# Properties predicted by machine learning (not first-principles results)

Task: estimate the ML-r2SCAN result for tetragonal Ba₂SiO₄ (I4/mmm).
Answer: predicted energy band gap 3.66 eV

Task: estimate the ML-r2SCAN result for tetragonal Ti₆Ga₄Fe₅Co₃ (P4/mmm).
Answer: predicted energy band gap 0.00 eV

Task: estimate the ML-optB86b-vdW result for Al4Se3S3 (P-62c).
Answer: predicted energy band gap 1.76 eV

Task: estimate the ML-r²SCAN+rVV10 result for GdBi15W8O48 (P1).
Answer: predicted energy band gap 2.74 eV